cubic CuAu₃(110) on top of cubic K₂O(111) by ML-r²SCAN+rVV10 with HSE06 band edges (remark: this method failed a lab check) -> electron Schottky barrier 2.17 eV
Fm-3m Ir(100) on Cm B4C(010) by ML-r²SCAN+rVV10 with HSE06 band edges (remark: this method failed a lab check) -> electron Schottky barrier 2.48 eV
cubic Co(110) on top of rhombohedral CaGa₂As₂(101̄4) by ML-r²SCAN+rVV10 with HSE06 band edges (remark: this method failed a lab check) -> electron Schottky barrier 0.75 eV
tetragonal Cr₅B₃(112) on top of cubic ScF₃(110) by ML-r²SCAN+rVV10 with HSE06 band edges (remark: this method failed a lab check) -> electron Schottky barrier 2.24 eV
cubic NiAl(111) on top of hexagonal MoSe₂(0001) by ML-r²SCAN+rVV10 with HSE06 band edges (remark: this method failed a lab check) -> electron Schottky barrier 0.51 eV
rhombohedral PdCoO₂(011̄5) on top of tetragonal Sr₃Ti₂O₇(001) by ML-r²SCAN+rVV10 with HSE06 band edges (remark: this method failed a lab check) -> electron Schottky barrier 1.06 eV
cubic LaSb(100) on top of hexagonal MgTe(101̄0) by ML-r²SCAN+rVV10 with HSE06 band edges (remark: this method failed a lab check) -> electron Schottky barrier 1.58 eV
monoclinic Cu₆Sn₅(110) on top of rhombohedral MoS₂(0001), lattice match 2 by ML-r²SCAN+rVV10 with HSE06 band edges (remark: this method failed a lab check) -> electron Schottky barrier 0.47 eV
cubic PtAl(110) on top of cubic Y₂O₃(110) by ML-r²SCAN+rVV10 with HSE06 band edges (remark: this method failed a lab check) -> electron Schottky barrier 1.75 eV
orthorhombic ScSi(010) on top of orthorhombic Ag₂BaSnS₄(001) by ML-r²SCAN+rVV10 with HSE06 band edges (remark: this method failed a lab check) -> electron Schottky barrier 0.48 eV
Pm-3m Pd3Sn(100) on P-3m1 CaMg2N2(0001) by ML-r²SCAN+rVV10 with HSE06 band edges (remark: this method failed a lab check) -> electron Schottky barrier 2.55 eV
Cmcm TiSi2(010) on F-43m CdTe(110) by ML-r²SCAN+rVV10 with HSE06 band edges (remark: this method failed a lab check) -> electron Schottky barrier 0.21 eV
Fm-3m ThN(100) on P63mc AlN(11-20) by ML-r²SCAN+rVV10 with HSE06 band edges (remark: this method failed a lab check) -> electron Schottky barrier 2.46 eV
tetragonal In(110) on top of orthorhombic Sr₃GeO(010) by ML-r²SCAN+rVV10 with HSE06 band edges (remark: this method failed a lab check) -> electron Schottky barrier 0.70 eV
tetragonal NbP(001) on top of rhombohedral Ca₂Pt₃O₈(0001) by ML-r²SCAN+rVV10 with HSE06 band edges (remark: this method failed a lab check) -> electron Schottky barrier 1.12 eV
hexagonal Ti₂AlN(101̄0) on top of tetragonal SnO(001) by ML-r²SCAN+rVV10 with HSE06 band edges (remark: this method failed a lab check) -> electron Schottky barrier -0.20 eV
orthorhombic BiTi₈O₇(010) on top of hexagonal Sc₂O₂S(0001) by ML-r²SCAN+rVV10 with HSE06 band edges (remark: this method failed a lab check) -> electron Schottky barrier 0.48 eV
rhombohedral Bi(011̄2) on top of orthorhombic PbCl₂(001), lattice match 2 by ML-r²SCAN+rVV10 with HSE06 band edges (remark: this method failed a lab check) -> electron Schottky barrier 1.20 eV
hexagonal Ta₂GaC(0001) on top of cubic BeTe(110) by ML-r²SCAN+rVV10 with HSE06 band edges (remark: this method failed a lab check) -> electron Schottky barrier 0.96 eV
hexagonal Nd(0001) on top of cubic PbPo(100) by ML-r²SCAN+rVV10 with HSE06 band edges (remark: this method failed a lab check; 4f levels left out) -> electron Schottky barrier -0.17 eV
tetragonal In(110) on top of orthorhombic LaYO₃(100) by ML-r²SCAN+rVV10 with HSE06 band edges (remark: this method failed a lab check) -> electron Schottky barrier 2.85 eV
orthorhombic LaRh(001) on top of hexagonal K₃Sb(101̄1) by ML-r²SCAN+rVV10 with HSE06 band edges (remark: this method failed a lab check) -> electron Schottky barrier -0.30 eV
hexagonal YSi₂(112̄0) on top of hexagonal ScAl₃C₃(0001) by ML-r²SCAN+rVV10 with HSE06 band edges (remark: this method failed a lab check) -> electron Schottky barrier 0.63 eV
orthorhombic Cu₃Ge(100) on top of trigonal ZrS₂(0001) by ML-r²SCAN+rVV10 with HSE06 band edges (remark: this method failed a lab check) -> electron Schottky barrier 0.23 eV